Machine-learning estimates, not calculations

A nearest-neighbor pair of an extra, interstitial chromium atom and substitutional tellurium on the oxygen sublattice in m-HfO2 was studied in estimated HSE06, where its defect-pair binding energy for Te_O(+4) + Cr_i(+3) → Te_O–Cr_i(+7) equals -1.75 eV.
Within ML-estimated HSE06, a S atom occupying an O site beside C replacing an O atom in alpha-Al2O3 is found to have a binding energy of the complex formed via C_O(+4) + S_O(+2) → C_O–S_O(+6) of 0.47 eV.
A nearest-neighbor pair of an oxygen vacancy and a zirconium atom occupying a hafnium site in hafnon, HfSiO4 was studied in estimated HSE06, where its charge-conserving binding energy for Zr_Hf(0) + v_O(+2) → Zr_Hf–v_O(+2) equals 0.09 eV.
A vacancy of P next to interstitial C in zinc-blende GaP in F-43m was studied in ML-predicted HSE06, where its pair binding energy for a Fermi level at mid-gap equals 2.53 eV.
Within ML-estimated HSE06, the Y_Ga substitutional defect paired with the Li_i defect at nearest-neighbour distance in alpha-GaN is found to have a pair binding energy for a Fermi level at the valence band's top of 0.11 eV.
Within ML-predicted HSE06, the Al_Si-Pd_C pair in 3C-SiC is found to have an energy gain upon Al_Si(0) + Pd_C(+3) → Al_Si–Pd_C(+3) of 1.91 eV.
Lu on the Si sublattice as a nearest neighbour of As at a site normally held by Si in low quartz (SiO2) was studied in surrogate HSE06, where its binding energy (attraction positive) for As_Si(+1) + Lu_Si(-1) → As_Si–Lu_Si(0) equals 1.49 eV.
Within ML-estimated HSE06, a N atom occupying an O site next to an O atom at an interstitial site in beta-Ga2O3 is found to have an energy released by the reaction N_O(+1) + O_i(0) → N_O–O_i(+1) of 1.26 eV.
Substitutional C on the O site immediately neighbouring Be substituting for Zr in monoclinic ZrO2 was studied in estimated HSE06, where its energy gain upon Be_Zr(-2) + C_O(+2) → Be_Zr–C_O(0) equals 3 eV.
The K_Be-Nb_Be pair in wurtzite BeO in P63mc was studied in ML-predicted HSE06, where its complex binding energy for total charge +3 equals 0.49 eV.
Within ML-HSE06, a complex of a single Hf atom replacing Al and substitutional Sn on the Al site at nearest-neighbour separation in wurtzite AlN is found to have a binding energy (positive if they attract) (Hf_Al(+1) + Sn_Al(-1) → Hf_Al–Sn_Al(0)) of 1.15 eV.
The Sb_Sn-K_i pair in cassiterite (SnO2) was studied in surrogate HSE06, where its stabilization energy of the pair in Sb_Sn(+1) + K_i(+1) → Sb_Sn–K_i(+2) equals -0.34 eV.
Within ML-predicted HSE06, substitutional P on the O sublattice beside F on the O site in rhombohedral LaAlO3 in R-3c is found to have a binding energy with pair and constituents neutral of 3.33 eV.
The F_i-Zn_i complex in wurtzite ZnO was studied in ML-HSE06, where its binding energy evaluated at mid-gap equals 1.45 eV.
Within ML-predicted HSE06 hybrid DFT, Sb on Si's site next to vanadium (V, which isn't a vacancy) on Si's site in diamond cubic Si in Fd-3m is found to have an association energy (isolated defects minus complex) for Fermi energy at the valence band edge of -0.16 eV.
The La_Zr substitutional defect directly beside one Sc atom in place of a host Hf atom in Hf0.5Zr0.5O2 in hafnia's polar orthorhombic form, with Hf and Zr in alternate (001) planes was studied in surrogate HSE06, where its binding energy for E_F pinned at the conduction band's bottom equals -0.1 eV.
Within ML-predicted HSE06, a F_O substitution next to Sr at a Ge site in quartz-type GeO2 is found to have a binding energy of the +2 complex of 1.34 eV.
A complex of Si occupying one As site and a single F interstitial at nearest-neighbour separation in zinc-blende GaAs in F-43m was studied in ML-HSE06, where its binding energy with pair and constituents neutral equals 1.25 eV.
A complex of a single Be atom replacing Ga and substitutional Fe on the Ga site at nearest-neighbour separation in CuAu-I ordered InGaAs2 in P-4m2 (an ordered alloy) was studied in ML-HSE06, where its binding energy in the neutral charge state equals 0.14 eV.
A vacancy left by a missing W atom and the Ca_W substitutional defect side by side in 2H-WSe2 was studied in surrogate HSE06, where its reaction energy gain for Ca_W(-1) + v_W(0) → Ca_W–v_W(-1) equals 2.15 eV.
The Fe_Si-Fe_Si pair in β-Si3N4 in P63/m was studied in surrogate HSE06, where its binding energy with the Fermi level at the valence band's top equals 0.01 eV.
Al on the In sublattice immediately neighbouring substitutional Sn on the In site in crystalline InGaZnO4, with Ga and Zn ordered in rows was studied in ML-estimated HSE06, where its binding energy (attraction positive) for Al_In(0) + Sn_In(+1) → Al_In–Sn_In(+1) equals -0.05 eV.
Within surrogate HSE06, Sb replacing an In atom next to W at an In site in zinc-blende InP is found to have a pair binding energy at total charge +1 of 0.35 eV.
Within ML-estimated HSE06, a V_Mo vacancy paired with an extra, interstitial Cl atom in bulk 2H-MoS2 is found to have a binding energy of the complex formed via v_Mo(-2) + Cl_i(+1) → v_Mo–Cl_i(-1) of 2.49 eV.